# A fitted model's guesses (not simulated directly)

We ran ML-PBEsol on Tl3Cu2PdF9 (space group P-3m1, no. 164) and found that its G-modulus is 24 GPa.

We ran ML-r2SCAN+rVV10 on Bi16Te7SeO16 (space group P21) and found that its G-modulus is 22 GPa.

When La2Ni2Zn (space group Immm, no. 71) is calculated with ML-r2SCAN, the G-modulus is 19 GPa.

We ran ML-r2SCAN on TlV3O7 (space group C2/m, no. 12) and found that its G-modulus is 29 GPa.

When Cs3Ca2F7 (space group I4/mmm) is calculated with ML-r2SCAN+rVV10, the G-modulus is 21 GPa.

When Sr16Ni15OsO48 (space group Cm, no. 8) is calculated with ML-r2SCAN+U, the G-modulus is 45 GPa.

When NdNiGe4 (space group Cmcm, no. 63) is calculated with ML-r2SCAN, the G-modulus is 46 GPa.

When Cr5Si (space group Cmmm, no. 65) is calculated with ML-PBEsol, the G-modulus is 142 GPa.

When Zr2TaAl2 (space group P4/mbm, no. 127) is calculated with ML-r2SCAN, the G-modulus is 82 GPa.

When Zr2Rh3Ir3 (space group R-3) is calculated with ML-r2SCAN, the G-modulus is 131 GPa.

When Na4Ge2Te5 (space group P-1, no. 2) is calculated with ML-r2SCAN, the G-modulus is 10 GPa.

When LaZrNi2P2 (space group P-3m1, no. 164) is calculated with ML-r2SCAN, the G-modulus is 76 GPa.